{"formula": "In0.875Ga0.125As0.375P0.625/In0.625Al0.375As0.25P0.75 interface grown on GaSb(001)", "xc": "ML-HSE06+SOC", "remark": "this method failed a lab check", "valence-band edge of In0.875Ga0.125As0.375P0.625 above that of In0.625Al0.375As0.25P0.75 [eV]": 0.11}
{"formula": "In0.125Al0.6875Ga0.1875N/Mg0.125Cd0.125Zn0.75O interface grown on GaN(0001)", "xc": "ML-HSE06+SOC", "remark": "this method failed a lab check", "valence-band edge of In0.125Al0.6875Ga0.1875N above that of Mg0.125Cd0.125Zn0.75O [eV]": -0.37}
{"formula": "ZnTe/In0.1875Al0.0625Ga0.75As0.5Sb0.5 interface grown on GaAs(110)", "xc": "ML-HSE06+SOC", "remark": "this method failed a lab check", "valence-band edge of ZnTe above that of In0.1875Al0.0625Ga0.75As0.5Sb0.5 [eV]": -0.39}
{"formula": "GaP/InP interface grown on GaP0.75Sb0.25(001)", "xc": "ML-HSE06+SOC", "remark": "this method failed a lab check", "valence-band edge of GaP above that of InP [eV]": -0.09}
{"formula": "SiGe (Ge fraction 0.90625)/SiSn (Sn fraction 0.0625) interface grown on AlP(001)", "xc": "ML-HSE06+SOC", "remark": "this method failed a lab check", "valence-band edge of Si0.09375Ge0.90625 above that of Si0.9375Sn0.0625 [eV]": 0.71}
{"formula": "CdS0.125Te0.875/Hg0.0625Mg0.9375Te on CdTe(001)", "xc": "ML-HSE06+SOC", "remark": "this method failed a lab check", "valence-band edge of CdS0.125Te0.875 above that of Hg0.0625Mg0.9375Te [eV]": 0.53}
{"formula": "Ge0.90625Sn0.09375/Si on GaAs(110)", "xc": "ML-HSE06+SOC", "remark": "this method failed a lab check", "valence-band edge of Ge0.90625Sn0.09375 above that of Si [eV]": 0.81}
{"formula": "AlGaN (Al fraction 0.625)/Mg0.3125Cd0.0625Zn0.625O interface grown on Mg0.125Zn0.875O(10−10)", "xc": "ML-HSE06+SOC", "remark": "this method failed a lab check", "valence-band edge of Al0.625Ga0.375N above that of Mg0.3125Cd0.0625Zn0.625O [eV]": -0.04}
{"formula": "In0.125Ga0.875As0.875P0.125/AlP interface grown on GaAs(001)", "xc": "ML-HSE06+SOC", "remark": "this method failed a lab check", "valence-band edge of In0.125Ga0.875As0.875P0.125 above that of AlP [eV]": 0.90}
{"formula": "Si/In0.1875Al0.8125As0.3125Sb0.6875 on InP(001)", "xc": "ML-HSE06+SOC", "remark": "this method failed a lab check", "valence-band edge of Si above that of In0.1875Al0.8125As0.3125Sb0.6875 [eV]": -0.24}
{"formula": "Ge/Hg0.125Mg0.875S on GaAs(001)", "xc": "ML-HSE06+SOC", "remark": "this method failed a lab check", "valence-band edge of Ge above that of Hg0.125Mg0.875S [eV]": 2.45}
{"formula": "ZnSTe (Te fraction 0.9375)/In0.4375Al0.1875Ga0.375As interface grown on In0.375Al0.625As(001)", "xc": "ML-HSE06+SOC", "remark": "this method failed a lab check", "valence-band edge of ZnS0.0625Te0.9375 above that of In0.4375Al0.1875Ga0.375As [eV]": 0.20}
{"formula": "InAlAs (In fraction 0.25)/InAsP (P fraction 0.3125) interface grown on GaSb(001)", "xc": "ML-HSE06+SOC", "remark": "this method failed a lab check", "valence-band edge of In0.25Al0.75As above that of InAs0.6875P0.3125 [eV]": -0.05}
{"formula": "Si0.09375Ge0.90625/Si0.75Ge0.25 on Si0.5Ge0.5(001)", "xc": "ML-HSE06+SOC", "remark": "this method failed a lab check", "valence-band edge of Si0.09375Ge0.90625 above that of Si0.75Ge0.25 [eV]": 0.58}
{"formula": "In0.125Al0.8125Ga0.0625N/Mg0.25Cd0.25Zn0.5O interface grown on Mg0.3125Zn0.6875O(10−10)", "xc": "ML-HSE06+SOC", "remark": "this method failed a lab check", "valence-band edge of In0.125Al0.8125Ga0.0625N above that of Mg0.25Cd0.25Zn0.5O [eV]": -0.23}
{"formula": "GaAs0.9375Sb0.0625/Al0.5625Ga0.4375P on Ge(110)", "xc": "ML-HSE06+SOC", "remark": "this method failed a lab check", "valence-band edge of GaAs0.9375Sb0.0625 above that of Al0.5625Ga0.4375P [eV]": 0.80}
{"formula": "GaAs/In0.375Ga0.625As0.9375Sb0.0625 interface grown on GaAs(001)", "xc": "ML-HSE06+SOC", "remark": "this method failed a lab check", "valence-band edge of GaAs above that of In0.375Ga0.625As0.9375Sb0.0625 [eV]": -0.28}
{"formula": "Ge/ZnMgSe (Zn fraction 0.8125) interface grown on Si0.5Ge0.5(110)", "xc": "ML-HSE06+SOC", "remark": "this method failed a lab check", "valence-band edge of Ge above that of Zn0.8125Mg0.1875Se [eV]": 1.71}
{"formula": "SiGe (Ge fraction 0.53125)/Si interface grown on Ge(001)", "xc": "ML-HSE06+SOC", "remark": "this method failed a lab check", "valence-band edge of Si0.46875Ge0.53125 above that of Si [eV]": 0.25}
{"formula": "InGaAs (In fraction 0.8125)/Al0.625Ga0.375P0.25Sb0.75 interface grown on InP(001)", "xc": "ML-HSE06+SOC", "remark": "this method failed a lab check", "valence-band edge of In0.8125Ga0.1875As above that of Al0.625Ga0.375P0.25Sb0.75 [eV]": -0.23}
{"formula": "Al0.375Ga0.625As0.5625Sb0.4375/HgCdSe (Hg fraction 0.0625) interface grown on Al0.25Ga0.75Sb(110)", "xc": "ML-HSE06+SOC", "remark": "this method failed a lab check", "valence-band edge of Al0.375Ga0.625As0.5625Sb0.4375 above that of Hg0.0625Cd0.9375Se [eV]": 1.10}
{"formula": "Si0.125Ge0.8125Sn0.0625/SiGe (Ge fraction 0.6875) interface grown on GaAs(001)", "xc": "ML-HSE06+SOC", "remark": "this method failed a lab check", "valence-band edge of Si0.125Ge0.8125Sn0.0625 above that of Si0.3125Ge0.6875 [eV]": 0.25}
{"formula": "Si0.25Ge0.625Sn0.125/Si on Si0.5625Ge0.4375(001)", "xc": "ML-HSE06+SOC", "remark": "this method failed a lab check", "valence-band edge of Si0.25Ge0.625Sn0.125 above that of Si [eV]": 0.86}
{"formula": "In0.0625Al0.25Ga0.6875As/InAlP (In fraction 0.875) interface grown on InP(001)", "xc": "ML-HSE06+SOC", "remark": "this method failed a lab check", "valence-band edge of In0.0625Al0.25Ga0.6875As above that of In0.875Al0.125P [eV]": 0.50}